KRb2Sr8Cu3As6P2 (P-1) by ML-r2SCAN+rVV10 => electron band mass 0.89 m_e